Estimated by a model fitted to DFT

[ML-estimated r2SCAN+rVV10] rhombohedral Sr2NI (0001) grown on rhombohedral NaInS2 (10-11): work of separation = 0.26 J/m²
[ML-estimated r2SCAN+rVV10] Pmn21 Cu2MgSiS4(010) on Pnnm RuP2(001): work of separation = 1.22 J/m²
[ML-estimated r2SCAN+rVV10] tetragonal TiSb2 (101) grown on trigonal SnSe2 (0001) (remark: this method failed a lab check: work of separation): work of separation = 0.87 J/m²
[ML-estimated r2SCAN+rVV10] hexagonal Hf5Ge3 (10-10) grown on tetragonal Mo2B (001): work of separation = 4.66 J/m²
[ML-estimated r2SCAN+rVV10] Cmcm Nb2B3(010) on I4/mmm Cs2HgO2(001) (remark: this method failed a lab check: work of separation): work of separation = 0.44 J/m²
[ML-estimated r2SCAN+rVV10] cubic LaTe (100) grown on B1 NdSb (100): work of separation = 1.28 J/m²
[ML-estimated r2SCAN+rVV10] Fm-3m CaS(100) on Pnma LaCrO3(100): work of separation = 0.94 J/m²
[ML-estimated r2SCAN+rVV10] P-Ti3AlC (100) grown on tetragonal Ba4As2O (001) (remark: this method failed a lab check: work of separation): work of separation = 1.22 J/m²
[ML-estimated r2SCAN+rVV10] orthorhombic Ti3B4 (001) grown on hexagonal VP (10-10): work of separation = 3.05 J/m²
[ML-estimated r2SCAN+rVV10] hexagonal ScB2 (11-20) grown on hexagonal LaCu2 (0001): work of separation = 3.24 J/m²
[ML-estimated r2SCAN+rVV10] tetragonal PtS (112) grown on C54 RuAl2 (101): work of separation = 2.67 J/m²
[ML-estimated r2SCAN+rVV10] cubic LaZn (110) grown on orthorhombic GdAlO3 (100) (remark: this method failed a lab check: work of separation): work of separation = 1.7 J/m²
[ML-estimated r2SCAN+rVV10] tetragonal GeO2 (100) grown on cubic RbH (100): work of separation = 0.51 J/m²
[ML-estimated r2SCAN+rVV10] Zn(0001) on Ni2Si(100) (Co2Si structure) (remark: this method has passed no lab check, and failed one on pairs that react): work of separation = 2.59 J/m²
[ML-estimated r2SCAN+rVV10] hexagonal Zr5Si3 (10-10) grown on cubic BaO (100) (remark: this method failed a lab check: work of separation): work of separation = 1.69 J/m²
[ML-estimated r2SCAN+rVV10] P4/mcc NbTe4(110) on Fm-3m TaC(100): work of separation = 0.79 J/m²